Y3Ni4 in Immm / ML-r2SCAN / ρλ along the most favorable axis: 13.4 ×10⁻¹⁶ Ω m²
Bi3In3La4S12Y in I4/m / ML-r2SCAN+rVV10 / Pugh ratio (K/G): 2.50
cubic Mo3Si (111)/cubic Mg2Sn (111) interface / ML-r2SCAN+rVV10 with HSE06 band edges (remark: this method failed a lab check) / EF − Ev at the interface: 0.01 eV
Cu2Hf3Mg4O12 in P-1 / ML-r2SCAN / summed IR intensity ΣI_IR: 16214 km/mol
Co2InMo in P4/mmm / ML-r2SCAN / worst-axis ρ0λ: 28.6 ×10⁻¹⁶ Ω m²
AsCaPd4 in P-3m1 / ML-r2SCAN / electronic DOS at the Fermi energy: 0.431 per eV per atom
MnS2Se2V2 in C2/m, at 300 K / ML-r2SCAN / κL at 100 nm grain size: 2.86 W/m-K
AgI12K5Pb3 in Pm / ML-r2SCAN / net spin moment: 0.000 μB per atom